Neural-network predictions for materials that may not exist:

Formula	Space group	Case	Functional	Remark	Result
Ag(001) on SrVO3(110) (cubic perovskite structure)	-	-	ML-r2SCAN+rVV10	this method failed a lab check	W_sep 0.8 J m⁻²
interface of AlAsSb (Sb content 12.5%) with GaAs, coherently strained to (110)-oriented CdSe0.75Te0.25	-	-	ML-HSE06+SOC	this method failed a lab check	conduction band offset of GaAs with respect to AlAs0.875Sb0.125 -0.8 eV
Yb(100) on top of ZrSi(010)	-	-	ML-r2SCAN+rVV10	this method failed a lab check	W_sep 2.1 J m⁻²
O15Pd5Sr6	#5	Zn_O	ML-HSE06	further charges may be stable	(0/-) charge transition level above the VBM 1.6 eV
AgAl2Ca8	#71	-	ML-r2SCAN	-	room-temperature resistivity 60 uOhm cm
LuRbSe3Zn(061)	#63	-	ML-r2SCAN+rVV10	-	E_vac − E_VBM 5.0 eV
Mn9O17	#2	-	ML-r2SCAN+U	-	rigidity modulus 85 GPa
a-SiZnWHfOx (Si:Zn:W:Hf = 52:26:16:6)	-	-	ML-r2SCAN+rVV10	a learned potential made the glass	ΔEf -2.6 eV/atom
P63/mmc C(0001) on P63/mmc MoS2(0001)	-	-	ML-r2SCAN+rVV10 with HSE06 band edges	this method failed a lab check	electron Schottky barrier 0.4 eV
Ti2Al7Cr3Sb2Te22	P3	-	ML-HSE06	-	predicted energy gap 0.5 eV
Cl9InTl2	#44	-	ML-r2SCAN+rVV10	-	rigidity modulus 7 GPa
P63/mmc Hf(10-10) on R-3m B6As(10-11)	-	-	ML-r2SCAN+rVV10 with HSE06 band edges	this method failed a lab check	electron Schottky barrier 1.0 eV